Approximate values: calculated results with some random noise added.

Result for a complex of N incorporated on the O sublattice and Mg incorporated on the Ga sublattice (N_O–Mg_Ga) in monoclinic gallium sesquioxide, approximate DFT (r2SCAN) level, minimum computed energy of the pair at 3.64 Å relative to the pair at its shortest separation (total charge -2): -0.5 eV.
The approximate PBE0 number for the binding energy of the complex ((Y_Al-V_N)²⁺ from Y_Al⁰ + V_N²⁺, positive means attraction) of a complex of a N vacancy and Y incorporated on the Al sublattice (V_N–Y_Al) in wurtzite aluminium nitride is 0.9 eV.
With exchange and correlation described by approximate hybrid DFT (HSE06), the binding energy of the complex (neutral pair from neutral constituents, positive means attraction) for a complex of Sn at a substitutional site and Al at a substitutional site (Sn_Si–Al_Si) in diamond cubic elemental silicon (remark: Al_Si–Sn_Si(0) may not be converged) is about 0.29 eV.
In the approximate DFT (r2SCAN) description of Co migration by the interstitial mechanism in TiO2 (P42/mnm, rutile, charge +3) (remark: 1 of the search's elastic bands or relaxations gave no result, which could hide a lower path; The test that the top is a first-order saddle didn't settle; At the highest saddle the closed shell isn't the lowest electronic state; If the spin changes on the way, to 2 unpaired electrons, the barrier in r2SCAN could be as low as 1.09 eV; If the spin changes on the way, to 2 unpaired electrons, the barrier in HSE06 could be as low as 0.88 eV; If the spin changes on the way, to 4 unpaired electrons, the barrier in r2SCAN in the smaller cell could be as low as 1.37 eV), the upper limit on E_mig for 3D diffusion is 2.29 eV.
Note that the approximate r²SCAN+rVV10 with HSE06 band edges VBO (bottom layer relative to the top layer) for Mo0.75W0.25Se2 on MoSTe (remark: this method failed a lab check: barrier for holes) is 0.91 eV.
For a complex of a C vacancy and As incorporated on the Si sublattice (V_C–As_Si) in 4H-carborundum (remark: at or just beyond a band edge in HSE06), the approximate hybrid DFT (HSE06) double acceptor level (2-/-) above E_v is about 2.97 eV.
Approximate r²SCAN+rVV10 with HSE06 band edges puts the VBO (film relative to the substrate) for the zinc-blende AlSb(110)/rock-salt NiO(100) heterointerface at about 0.78 eV.
If approximate DFT (r2SCAN) is used for nitrogen substituted for arsenic at the interface of In0.25Ga0.75As grown on GaAs(001) (incorporated dose: 0.78x10^14 at/cm2), the resulting change in the band offsets of In0.25Ga0.75As relative to GaAs is about 0.03 eV.
Based on approximate DFT (r2SCAN), the E_seg (relative to bulk GaSb) for silicon substituted for gallium at the interface of InAs grown on GaSb(001) (incorporated dose: 1.33x10^14 at/cm2) is estimated at about -0.01 eV.
The approximate hybrid DFT (HSE06) prediction for the binding energy of the complex (neutral pair from neutral constituents, positive means attraction) of a complex of N incorporated on the O sublattice and Al incorporated on the Ti sublattice (N_O–Al_Ti) in anatase titanium(IV) oxide (I41/amd, no. 141) (remark: the host may rearrange around Al_Ti–N_O(0)) is 1.46 eV.
Evaluating the transition level (4-/2-) above E_v for C incorporated on the Si sublattice (C_Si) in beta-trisilicon tetranitride (remark: C_Si(-4) can rearrange into a lower defect; some electrons of C_Si(-4) may be the host's own; C_Si(-4) may not be converged) with approximate hybrid DFT (HSE06) gives 5.7 eV.
The entry for a complex of a Ga vacancy and Al incorporated on the Ga sublattice (V_Ga–Al_Ga) in beta-gallium sesquioxide (C2/m, no. 12) (remark: the host may rearrange around Al_Ga–v_Ga(-2); Al_Ga–v_Ga can rearrange into a lower defect) records the approximate PBE0 triple acceptor level (3-/2-) above E_v as 2.38 eV.
System: a vertical PtSeTe/MoSeTe heterostructure of monolayers; functional: approximate r²SCAN+rVV10 with HSE06 band edges; CBO (top layer relative to the bottom layer): about -0.07 eV.
For a system consisting of Be migration by the interstitial mechanism in BN (P63/mmc, hexagonal, charge +2), the approximate hybrid DFT (HSE06) E_mig within the (0 0 1) plane is about 0.84 eV.
The value we adopt for the approximate r²SCAN (Ansatz, on VASP's structure, spin orbit: False) electron SBH shift of the Sn dopant occupying Si site 1 in layer 3 of an amorphous Ti0.50(Si,Ge)0.50 contact to Si0.5Ge0.5 (1 Ge and 3 Si nearest neighbors, sample 13) is about 0.04 eV.
In the approximate DFT (r2SCAN) description of Cd-vacancy-assisted migration of Cd-site Ti in zinc-blende cadmium(II) telluride (charge state 0), the migration barrier for 3D percolation is 1.4 eV.
Q: What is the approximate r²SCAN+rVV10 work of separation per unit area for Fm-3m Rh(100) on Pbca PdS2(001) (remark: this method failed a lab check: work of separation)? A: 1.9 J/m².
The predicted VBO (first layer relative to the second layer) for Al0.4375In0.5625P/Ga0.3125Al0.6875As, strained to GaAs (001), using approximate HSE06+SOC, is -0.3 eV.
